compound, symmetry, method, result
RbNa2CuO2, "I4mm, tetragonal", ML-r2SCAN, predicted least direct gap 2.21 eV
Sr3Pd4Sb7, Ibam, ML-r2SCAN, elastic constant (C66) 25.5 GPa
Ta3NbSe4Br4, F-43m, ML-r2SCAN shifted to the HSE06 gap, onset of direct absorption at 10 per μm 1.39 eV
Si0.90625Sn0.09375/Si0.25Ge0.75 on Si0.625Ge0.375(001), -, ML-HSE06 + spin-orbit coupling, predicted first layer's gap 0.85 eV
Nd3NiGaSe7, "P6_3, hexagonal", ML-r2SCAN, Young's modulus 68 GPa
La3Sn2Al4, P-3m1, ML-r2SCAN+rVV10, states at Fermi level 0.388 per eV per atom
Mg3Au3Zn2, "Immm, orthorhombic", ML-r2SCAN, wavelength (dip in reflectance) 620 nm
ordered Hf0.5Ti0.5Se2, "P2/m, monoclinic", ML-r2SCAN+rVV10, Young's modulus 62 GPa
C6H15BaO13P3, "P-1, triclinic", ML-r2SCAN+rVV10 shifted to the HSE06 gap, refractive index at 589 nm 1.65
LiZn2InTe4, "I-42m, tetragonal", ML-r2SCAN+rVV10, highest longitudinal phonon frequency at gamma 338 cm-1
La8Ni, "P-62m, hexagonal", ML-r2SCAN, largest spin moment within a sphere 0.22 μB
LaOs2, "Fd-3m, cubic", ML-r2SCAN, rms Fermi velocity 3.02 ×10⁵ m/s